Surrogate-model predictions

[ML-estimated HSE] monoclinic HfO2 (space group P21/c), interstitial K next to interstitial Li: complex binding energy ((K_{i}-Li_{i})^{×} formed from K_{i}^{•} + Li_{i}′, positive = bound) = 0.62 eV
[estimated HSE] zinc-blende ZnS (space group #216), zirconium–tungsten complex (Zr_{Zn}–W_{Zn}): complex binding energy (Fermi energy at the valence band edge, positive = bound) = -1.46 eV
[ML-predicted HSE] alpha-quartz germania (space group #152), vacancy–manganese complex (Va_{Ge}–Mn_{Ge}): complex binding energy (Fermi energy at mid-gap, positive = bound) = 1.57 eV
[ML-predicted HSE] zinc-blende SiGe (space group #216), selenium–cadmium complex (Se_{Ge}–Cd_{Ge}), long-range-ordered alloy: complex binding energy (Fermi energy at the valence band edge, positive = bound) = 0.72 eV
[ML-estimated HSE] 4H-SiC (space group P63mc), Zr on C's site next to interstitial F: complex binding energy ((Zr_{C}-F_{i})^{•••} formed from Zr_{C}^{••} + F_{i}^{•}, positive = bound) = 1.49 eV
[surrogate HSE] wurtzite AlN (space group P63mc), O on N's site next to Ta on Al's site: complex binding energy ((O_{N}-Ta_{Al})^{•••} formed from O_{N}^{•} + Ta_{Al}^{••}, positive = bound) = -1.51 eV
[estimated HSE] ZB gallium(III) arsenide, zirconium–arsenic complex (Zr_{Ga}–As_{Ga}): complex binding energy (neutral defects, positive = bound) = 0.24 eV
[surrogate HSE] baddeleyite (zirconium dioxide), tungsten–aluminum complex (W_{Zr}–Al_{Zr}): complex binding energy (Fermi energy at the conduction band edge, positive = bound) = -0.07 eV
[ML-HSE] zinc-blende InP (space group F-43m), Si on In's site next to interstitial N: complex binding energy ((Si_{In}-N_{i})^{••} formed from Si_{In}^{•} + N_{i}^{•}, positive = bound) = 0.09 eV
[ML-predicted HSE] cubic gallium antimonide, titanium–boron complex (Ti_{Ga}–B_{Ga}): complex binding energy (Fermi energy at the conduction band edge, positive = bound) = -0.02 eV
[ML-predicted HSE] alpha-aluminum oxide, tin–copper complex (Sn_{Al}–Cu_{Al}): complex binding energy (Fermi energy at the valence band edge, positive = bound) = -0.45 eV
[ML-estimated HSE] silicon-I, fluorine in an interstitial position neighboring a vanadium substitutional: complex binding energy ((vanadium_{Si}-F_{i})^{•} formed from vanadium_{Si}^{×} + F_{i}^{•}, positive = bound) = 0.69 eV